Surrogate-model predictions

ML-HSE06 run on diamond, interstitial N in the first coordination shell of Si at a site normally held by C finished: binding energy (positive if they attract) (Si_C(0) + N_i(+1) → Si_C–N_i(+1)) = 0.74 eV
ML-estimated HSE06 run on alpha-Al2O3, substitutional Al on the O sublattice next to Be in place of one Al atom finished: binding energy of the pair in charge state -2 = 0.06 eV
surrogate HSE06 run on 3C-GaP, Be on Ga's site next to Ta on Ga's site finished: fixed-charge binding energy for Be_Ga(-1) + Ta_Ga(0) → Be_Ga–Ta_Ga(-1) = 0.1 eV
estimated HSE06 run on crystalline InGaZnO4, with Ga and Zn ordered in rows, Na_Zn-Ti_Zn pair finished: binding energy (positive if they attract) (Fermi level at the valence band's top) = 0.31 eV
surrogate HSE06 run on rock-salt MgO, 1NN complex of the C-on-O substitution with a single Cu interstitial finished: binding energy of the +5 complex = -1.26 eV
surrogate HSE06 run on diamond cubic Si (space group Fd-3m), H_i-K_i complex finished: pair binding energy (H_i(-1) + K_i(+1) → H_i–K_i(0)) = 0.97 eV
ML-predicted HSE06 run on HfZrO4 (space group Pc), silicon replacing a hafnium atom paired with a Li_i interstitial, an ordered alloy finished: binding energy (positive if they attract) (Si_Hf(-2) + Li_i(+1) → Si_Hf–Li_i(-1)) = 1.18 eV
ML-estimated HSE06 run on m-HfO2, Fe atom at an interstitial site paired with a Ni_i interstitial finished: neutral-state association energy = 0.47 eV
surrogate HSE06 run on c-In2O3, F atom at an interstitial site beside Mn in place of one In atom finished: fixed-charge binding energy (q = 0) = 0.62 eV
estimated HSE06 run on α-quartz SiO2, Nb-on-Si substitution with P at a site normally held by Si as its nearest neighbour finished: binding energy (positive if they attract) (between neutral defects) = 2.23 eV
ML-estimated HSE06 run on rhombohedral LaAlO3, Lu_La-O_i complex finished: binding energy associated with Lu_La(0) + O_i(-2) → Lu_La–O_i(-2) = 0.33 eV
estimated HSE run on rutile TiO2 (space group P42/mnm), W on Ti's site next to interstitial vanadium (V, which isn't a vacancy) finished: binding energy (positive if they attract) (W_Ti(+1) + vanadium_i(0) → W_Ti–vanadium_i(+1)) = 0.53 eV
estimated HSE06 run on beta-Ga2O3, complex of a Be interstitial and a Li_i interstitial finished: binding energy associated with Be_i(+2) + Li_i(+1) → Be_i–Li_i(+3) = -0.56 eV
ML-estimated HSE06 run on α-quartz GeO2 (space group P3121), complex of a Li atom occupying a Ge site and an extra, interstitial H atom finished: binding energy at E_F = the conduction band's bottom = 2.16 eV
estimated HSE06 run on orthorhombic Si2N2O, Ge_Si-P_Si pair finished: energy released by the reaction Ge_Si(-2) + P_Si(-1) → Ge_Si–P_Si(-3) = -0.47 eV
surrogate HSE06 run on β-Si3N4, Al at a site normally held by Si directly beside interstitial Li finished: binding energy of the complex formed via Al_Si(-1) + Li_i(-1) → Al_Si–Li_i(-2) = -0.27 eV
ML-estimated HSE06 run on cubic Y2O3 (space group Ia-3), nearest-neighbor pair of a Cu atom occupying an Y site and Al in place of one Y atom finished: binding energy (positive if they attract) (Al_Y(0) + Cu_Y(0) → Al_Y–Cu_Y(0)) = 0.94 eV
estimated HSE06 run on fluorite CaF2, first-neighbour pair formed by the Al_Ca substitutional defect and an extra Cu atom between lattice sites finished: E_B (neutral) = 2.87 eV
ML-estimated HSE06 run on wurtzite GaN, Hf_Ga-Sc_Ga pair finished: complex binding energy, Hf_Ga(+1) + Sc_Ga(0) → Hf_Ga–Sc_Ga(+1) = 0.1 eV
ML-HSE06 run on zinc-blende GaAs, Ge-on-Ga substitution directly beside the Na_i defect finished: binding energy of the complex formed via Ge_Ga(+1) + Na_i(+1) → Ge_Ga–Na_i(+2) = -0.35 eV
estimated HSE06 run on hexagonal La2O3, In_La-Li_La complex finished: charge-conserving binding energy for In_La(-2) + Li_La(-2) → In_La–Li_La(-4) = -0.12 eV
ML-estimated HSE06 run on wurtzite AlN (space group P63mc), nearest-neighbour configuration of the K interstitial and As on the N sublattice finished: binding energy (positive if they attract) (As_N(0) + K_i(-1) → As_N–K_i(-1)) = 0.73 eV
ML-estimated HSE06 run on wurtzite ZnO, Sc at a Zn site paired with an extra, interstitial Fe atom finished: fixed-charge binding energy for Sc_Zn(+1) + Fe_i(+2) → Sc_Zn–Fe_i(+3) = -1.01 eV
surrogate HSE06 run on rutile SnO2, Mn on Sn's site next to Y on Sn's site finished: binding energy (positive if they attract) (Mn_Sn(+1) + Y_Sn(0) → Mn_Sn–Y_Sn(+1)) = 0.99 eV
estimated HSE06 run on bulk 2H-MoS2, yttrium at a molybdenum site beside oxygen in place of one sulfur atom finished: binding energy when E_F lies at the valence band's top = 0.82 eV
ML-estimated HSE06 run on monoclinic ZrO2, nearest-neighbor pair of Sn substituting for Zr and Mg at a Zr site finished: binding energy (positive if they attract) (Mg_Zr(-2) + Sn_Zr(0) → Mg_Zr–Sn_Zr(-2)) = 0.12 eV
estimated HSE06 run on In0.5Ga0.5As, with In and Ga in alternate (001) planes (the real alloy is mostly random), Ta_Ga-V_In pair finished: complex binding energy, Ta_Ga(+1) + v_In(-1) → Ta_Ga–v_In(0) = 1.14 eV
ML-predicted HSE06 run on sphalerite ZnTe, extra, interstitial Be atom beside substitutional Si on the Zn sublattice finished: fixed-charge binding energy for Si_Zn(-2) + Be_i(0) → Si_Zn–Be_i(-2) = 0.99 eV
ML-predicted HSE06 run on 3C-SiC, I on the Si sublattice with Be on the Si sublattice as its nearest neighbour finished: charge-neutral pair binding energy = 3.67 eV
estimated HSE06 run on zinc-blende CdTe, nearest-neighbor pair of interstitial C and Ga on the Cd site finished: charge-conserving binding energy for Ga_Cd(+1) + C_i(0) → Ga_Cd–C_i(+1) = 0.34 eV
ML-HSE06 run on zinc-blende AlAs, nearest-neighbour configuration of one Be atom in an interstitial position and the Ga-on-Al substitution finished: binding energy (attraction positive) for Ga_Al(0) + Be_i(0) → Ga_Al–Be_i(0) = 0.16 eV
ML-predicted HSE06 run on zircon, ZrSiO4, Mg_Si-Zr_Si pair finished: binding energy with the Fermi level at mid-gap = 0.05 eV